Predictions of a model fitted to DFT for materials that may not exist

[ML-r2SCAN] K2Si3Ir3Au4Se12 (space group C2): heat of formation = -0.51 eV/atom